These calculated values have been blurred a little, so none is exact

monoclinic HfO2, C_O substitution next to Zr at a Hf site
functional: approximate HSE06
binding energy (positive if they attract) (Fermi level at mid-gap): -0.25 eV